ML estimates for materials that may not exist:

## Ti4O5(101) (I4/m) deposited on CsPbF3(100) (Pm-3m)
ML-r²SCAN+rVV10 results
remark: this method failed a lab check
work of separation: 2.14 J m⁻²

## (Ti,Al)O_x-inserted amorphous SiO2/HfO2 (inserted cations: 75% Ti, 25% Al)
ML-r2SCAN results
remark: a learned potential made the glass; this method failed a lab check; the HfO2 is largely crystalline
ΔV_T: 0.006 V

## YScO3/CaxPb1−xSnO3 (x = 0.5) heterostructure, (001) orientation, at the in-plane lattice constant of HoScO3
an ML model of a dielectric-dependent hybrid with spin–orbit coupling results
remark: this method failed a lab check
hole barrier from YScO3 into Ca0.5Pb0.5SnO3: -0.69 eV

## V6Fe7 in R-3m, (0001) surface plane
ML-r2SCAN results
workfunction: 4.20 eV